Estimates, from a fitted model

Columns: ML-estimated band gap [electronvolts]; ML-estimated polycrystalline bulk modulus [GPa]; ML-estimated α_L [10⁻⁶/K]
Cd0.55Zn0.45O = 2.85 139 9.7
CuIn0.27Ga0.73S1.9Se0.1 = 2.03 81 8.8
K4Si3B6O17 = 7.39 69 15.0
ZrP2S6 = 2.41 17.6 16.4
AgZn2LaSe4 = 1.65 55 12.7
NaSi2BiO6 = 4.04 63 11.9
CuBi2Ti3O10 = 2.30 103 8.0
In3ClO4 = 3.24 104 10.7
Dy0.05Gd0.95AlO3 = 7.13 198 8.4
Zn2As6O17 = 4.23 98 8.1
LiNd0.96Sm0.04P4O12 = 7.72 63 12.5
KGdZnS3 = 3.56 36.3 17.2
tetragonal Tb0.01Dy0.99ClO (P4/nmm, tetragonal) = 5.60 88 15.7
tetragonal CuGa0.3In0.7Te2 (I-42d, tetragonal) = 1.07 44.9 9.4
La1.8Eu0.2CO5 = 4.71 110 10.3
CdPd0.94Ca0.06F6 = 3.01 27.0 19.9
HfS1.6Se0.4 = 1.73 38.9 12.0
GeS0.8Se0.2 = 1.46 38.0 13.8
NaGaS2 = 3.55 36.0 16.4
MgHfN2 = 2.58 193 8.0
Na2Sr6.9Ca0.1Al6F34 = 10.68 64 17.8
In2Bi3Te7I = 0.63 30.1 17.5
NaYTe2 = 2.29 30.9 19.2
Rb0.9Na0.1H = 4.55 11.0 33.0